Estimates from a network trained on simulations for possibly hypothetical materials

Calculations on La13Au2 (P-1) with ML-r2SCAN meta-GGA yield an imaginary part of the interband dielectric function at 0.75 eV of 71. With ML-r2SCAN meta-GGA, we obtain for Hf3Pt4Bi2Sb2 (I-42m, No. 121) a maximum effective transverse piezoelectric stress constant of a clamped thin film of 0.10 C m⁻². Calculations on CuZn(110) on Y-ended YB2(0001) (aluminium diboride structure) with ML-r2SCAN+rVV10 (remark: this method failed a lab check) yield an interfacial work of adhesion (bounded above by 2γ of the metal) of 2.9 J/m². Calculations on Y2OSe2 (C2/m, No. 12) with ML-r2SCAN shifted to the HSE06 gap yield a static electronic birefringence of 0.14. Calculations on TlPbSnBr5 (C2/c, No. 15) with ML-r2SCAN+rVV10 yield a density-of-states mass of conduction electrons of 1.5 m₀. With ML-r2SCAN+rVV10, we obtain for a ZnTiO3(0001)/SiC(111)B (F-43m) stack an interface dipole barrier of -1.7 eV. With ML-HSE06 + spin-orbit coupling, we obtain for the junction between InGaAs (43.75% In) and Ge on GaAs(001) a predicted band gap Eg of Ge of 0.7 eV. Calculations on MgRh4 (I4/m, No. 87) with ML-r2SCAN+rVV10 yield a minimum unscreened plasma energy over polarizations of 3.1 eV. With ML-r2SCAN+rVV10, we obtain for a BeSiN2(010)/Mg3BN3(10-10) stack a shortest nearest-neighbor distance across the interface of 1.7 Å. With ML-r2SCAN meta-GGA, we obtain for Sr3Pd2Sn4 (C2/m, No. 12) a reflectivity at the dip of 43 %. With ML-r2SCAN meta-GGA, we obtain for Cd4NiCu (P6222, No. 180) a max. plasma freq. of 5.7 eV. With ML-r2SCAN+rVV10 with HSE06 band edges, we obtain for P-4m2 InGaAs2(100) [zincblende (110)] on P-43m Cu3VS4(110) an Ec(InGaAs2) - Ec(Cu3VS4) of -1.0 eV. Calculations on Ni4IrPt3 (I4/mmm, No. 139) with ML-r2SCAN meta-GGA yield an imaginary part of the interband dielectric function at 1 eV of 54. With ML-r2SCAN+U, we obtain for V3OF5 (P-1, No. 2) a minimum lattice thermal conductivity of 1.4 W m-1 K-1. With ML-r2SCAN meta-GGA, we obtain for Mg2AlAg13Sn3Bi3 (C2/m, No. 12) a SOC-corrected cohesive energy of 2.7 eV/atom. With ML-r2SCAN shifted to the HSE06 gap, we obtain for RbCsCdF4 (I4mm, No. 107) a RI at 589 nm (polarization ⊥ c) of 1.5. With ML-r2SCAN+U, we obtain for Cu2BiGaO4 (P-3m1, No. 164) a C44 of 11 GPa. Calculations on MgZnNiF6 (P-31c) with ML-r2SCAN+U yield an ab-plane hole mass of 18 m₀. Calculations on CaHfN2 (R-3m) with ML-r2SCAN meta-GGA yield a vibrational free energy F_vib at T = 298 K of 35 meV atom⁻¹. Calculations on ordered Na2PdAs0.5P0.5 (Amm2, No. 38) with ML-r2SCAN + spin-orbit coupling yield a spin splitting ΔEVB of 0.2 meV. Calculations on Hf2Zn28CrPd (Cm, No. 8) with ML-r2SCAN meta-GGA yield an imaginary part of the interband dielectric function at 2 eV of 31. Calculations on Y2PtZn3 (P63/mmc, No. 194) with ML-r2SCAN meta-GGA yield an absorption cross section per unit volume of a small sphere in water from 400 to 700 nm of 24 μm²/μm³. Calculations on Mn2Pt5Zn (Pm-3n, No. 223) with ML-r2SCAN meta-GGA yield an electronic DOS g(EF) of 0.46 per eV per atom. Calculations on LaNb6Sn6 (Immm) with ML-r2SCAN meta-GGA yield a reflectance (λ = 650 nm) of 51 %. With ML-r2SCAN meta-GGA, we obtain for Cr2IrSn2 (C2/m, No. 12) a predicted E_gap with SO coupling of 0.0 eV. With ML-r2SCAN meta-GGA, we obtain for LaHf2Fe4Ni2Rh3 (R3m, No. 160) a C11 of 239 GPa. Calculations on Mn2NiAuN (P-3m1, No. 164) with ML-r2SCAN meta-GGA (remark: probably metallic, and in good metals electrons carry most of the heat) yield a minimum lattice thermal conductivity of 1.1 W m-1 K-1. With ML-r2SCAN meta-GGA, we obtain for a neutral Zn vacancy in Y3RhZn5 (P-62m) (Zn-rich) a change in total magnetic moment of 0.0 Bohr magnetons. With ML-r2SCAN meta-GGA, we obtain for ScMnNiSn2 (I-4m2) a resistivity–mean free path product along the best axis of 18 ×10⁻¹⁶ Ω m². Calculations on the point defect Hf_i in HfGeO4 (I41/amd, No. 141) (in the growth that favours it most) with ML-r2SCAN with HSE06 band edges (remark: further charges may be stable) yield an energy of formation for net charge +2 with the electron chemical potential at the VBM of -0.4 eV. With ML-r2SCAN meta-GGA, we obtain for Sr3UO6 (R-3, No. 148) a SOC-corrected cohesive energy of 6.1 eV/atom. With ML-r2SCAN meta-GGA, we obtain for CaH4C4O6 (I222) a minimum lattice thermal conductivity of 1.7 W m-1 K-1.